Machine-learning estimates for possibly hypothetical materials (not calculations)

ML-G0W0 with spin-orbit coupling predicts that Au1 Se1 Tl1 (P2_1/c, no. 14) has an estimated electronic band gap of 0.84 eV.
ML-HSE06 gives In7 Sb6 Se2 Y1 (P3c1, no. 158) an estimated electronic band gap of 0.37 eV.
ML-HSE06 gives NaMoAsSe (R3m) an estimated electronic band gap of 1.17 eV.
ML-HSE06 predicts that ordered Ba1.5Sr1.5BiN (R-3c, no. 167) has an estimated electronic band gap of 0.99 eV.
ML-HSE06 gives Ag1 Cu1 F4 (I4/mcm, no. 140) an estimated electronic band gap of 1.25 eV.
ML-HSE06 gives Cl1 S1 Sr1 (Immm, no. 71) an estimated electronic band gap of 3.24 eV.
ML-QSGW gives Rb3TiTlSe3S (P212121) an estimated electronic band gap of 4.33 eV.
ML-HSE06 gives CdPtBr5 (C2/c) an estimated electronic band gap of 0.37 eV.
ML-HSE06 gives Br2 Cl1 Rh1 (Fddd, no. 70) an estimated electronic band gap of 2.52 eV.
ML-HSE06 predicts that Co3 Ge5 Ni24 (Pm-3m, no. 221) has an estimated electronic band gap of 0.00 eV.
ML-HSE06 gives Au1 Bi1 Pt2 (F-43m, no. 216) an estimated electronic band gap of 0.00 eV.
ML-HSE06 predicts that K21Rb3In16Sb24 (Cmcm) has an estimated electronic band gap of 0.77 eV.
ML-HSE06 gives As2 Co2 O10 P1 (P-1, no. 2) an estimated electronic band gap of 3.39 eV.
ML-HSE06 gives Ge1 P1 Sc1 (Cm, no. 8) an estimated electronic band gap of 0.00 eV.
ML-HSE06 predicts that AuGa2Se4 (Fd-3m) has an estimated electronic band gap of 0.00 eV.
ML-HSE06 gives Ca3 S1 Se1 Te1 (P2/m, no. 10) an estimated electronic band gap of 2.30 eV.